# A fitted model's guesses (not calculations)

Q: What does ML-DFT (r2SCAN) give for Pr2Tm2Lu2Se2O7 (space group P2_12_12)?
A: The electronic permittivity by r2SCAN is 5.04.

Task: estimate the ML-DFT (r2SCAN) result for CoIn (space group Pm-3m) (remark: without LO-TO splitting).
Answer: highest zone-center phonon frequency 203 cm-1